{"compound": "CeDyTe2S6", "space_group": "C2/c", "system": "at 300 K", "method": "ML-r²SCAN", "phonon thermal conductivity of the isotopically pure crystal [W/mK]": 1.07}
{"compound": "MoO(PO4)", "space_group": "Cc", "system": "at 300 K", "method": "ML-r2SCAN+U", "phonon thermal conductivity of the isotopically pure crystal [W/mK]": 5.4}
{"compound": "NaF", "space_group": "Fm-3m", "system": "at 300 K", "method": "ML-r²SCAN", "phonon thermal conductivity of the isotopically pure crystal [W/mK]": 12.5}
{"compound": "HfIn3Tc2Sn2F19", "space_group": "P-1", "system": "at 300 K", "method": "ML-r²SCAN", "phonon thermal conductivity of the isotopically pure crystal [W/mK]": 0.53}
{"compound": "BaB2O4", "space_group": "Aea2", "method": "ML-r²SCAN", "isotope-pure κph at T = 300 K, averaged over directions (BTE, r2SCAN) [W/mK]": 1.94}
{"compound": "CaAgAsO4", "space_group": "Pnma", "method": "ML-r²SCAN", "isotope-pure κph at T = 300 K, averaged over directions (BTE, r2SCAN) [W/mK]": 1.79}
{"compound": "La2S2Te", "space_group": "Pnc2", "system": "at 300 K", "method": "ML-r²SCAN", "phonon thermal conductivity of the isotopically pure crystal [W/mK]": 2.21}
{"compound": "LiIn2NTe2", "space_group": "I-4m2", "system": "temperature: 300", "method": "ML-r2SCAN+rVV10", "isotope-pure κph at T = 300 K, averaged over directions (BTE, r2SCAN) [W/mK]": 6.7}
{"compound": "Ba7Ge2Sb2", "space_group": "R-3m", "method": "ML-r²SCAN", "isotope-pure κph at T = 300 K, averaged over directions (BTE, r2SCAN) [W/mK]": 0.72}
{"compound": "WSeS", "space_group": "P-3m1", "method": "ML-r2SCAN+rVV10", "isotope-pure κph at T = 300 K, averaged over directions (BTE, r2SCAN) [W/mK]": 75}
{"compound": "MgCaO2", "space_group": "I-42d", "system": "at 300 K", "method": "ML-r²SCAN", "phonon thermal conductivity of the isotopically pure crystal [W/mK]": 17.3}
{"compound": "CaCu(AsO4)(OH)", "space_group": "P31m", "system": "at 300 K", "method": "ML-r2SCAN+U", "phonon thermal conductivity of the isotopically pure crystal [W/mK]": 3.9}
{"compound": "Li6Al4B2Te3Se9", "space_group": "P-1", "method": "ML-r²SCAN", "isotope-pure κph at T = 300 K, averaged over directions (BTE, r2SCAN) [W/mK]": 2.50}
{"compound": "CuAlUSe4", "space_group": "Imma", "system": "at 300 K", "method": "ML-r²SCAN", "phonon thermal conductivity of the isotopically pure crystal [W/mK]": 3.16}
{"compound": "WMo2Te6", "space_group": "Cmcm", "system": "at 300 K", "method": "ML-r²SCAN", "phonon thermal conductivity of the isotopically pure crystal [W/mK]": 13.5}
{"compound": "CaY2ZrTe6", "space_group": "C2/m", "method": "ML-r2SCAN+rVV10", "isotope-pure κph at T = 300 K, averaged over directions (BTE, r2SCAN) [W/mK]": 2.43}
{"compound": "N3Al", "space_group": "P6_3/mmc", "system": "at 300 K", "method": "ML-r²SCAN", "phonon thermal conductivity of the isotopically pure crystal [W/mK]": 16.1}
{"compound": "Be2ZnCdSn4P8", "space_group": "I-4", "system": "at 300 K", "method": "ML-r2SCAN+rVV10", "phonon thermal conductivity of the isotopically pure crystal [W/mK]": 21.6}
{"compound": "LuV2O6(IO3)", "space_group": "Pbcm", "method": "ML-r²SCAN", "isotope-pure κph at T = 300 K, averaged over directions (BTE, r2SCAN) [W/mK]": 2.05}
{"compound": "Ca2VSbO6", "space_group": "Cm", "system": "temperature: 300", "method": "ML-r²SCAN", "isotope-pure κph at T = 300 K, averaged over directions (BTE, r2SCAN) [W/mK]": 4.1}
{"compound": "SrSn2TeSe2", "space_group": "Pnma", "system": "temperature: 300", "method": "ML-r2SCAN+rVV10", "isotope-pure κph at T = 300 K, averaged over directions (BTE, r2SCAN) [W/mK]": 0.83}
{"compound": "SbO(AsO4)", "space_group": "C2/c", "method": "ML-r²SCAN", "isotope-pure κph at T = 300 K, averaged over directions (BTE, r2SCAN) [W/mK]": 8.2}
{"compound": "B6P", "space_group": "R-3m", "system": "at 300 K", "method": "ML-r²SCAN", "phonon thermal conductivity of the isotopically pure crystal [W/mK]": 229}
{"compound": "ScGaCr2O6", "space_group": "R3", "system": "at 300 K", "method": "ML-r2SCAN+U", "phonon thermal conductivity of the isotopically pure crystal [W/mK]": 15.2}